Learned estimates of DFT results for materials that may not exist (not calculations)

Calculations on trisodium phosphate [P-4m2] with ML-HSE yield an electronic contribution to the dielectric constant of 2.19.